* KPrP4O12 (C2/c, #15): ML-r²SCAN formation energy from the elements -2.65 eV/atom
* WSSe monolayer (S side down)/Ag(110) interface: ML-r2SCAN+rVV10 unrelaxed work of separation W_sep 0.73 J m-2
* La2Ta3O8S2 (Pnnm, #58), interstitial hydrogen atom (H_i): ML-r2SCAN with HSE06 band edges (remark: further charges may be stable) charge-state transition level (+/0) referenced to the VBM 0.73 eV
* Rh(111) deposited on Si-terminated RuSi(111): ML-r2SCAN+rVV10 (remark: this method failed a lab check) separation work 4.14 J m-2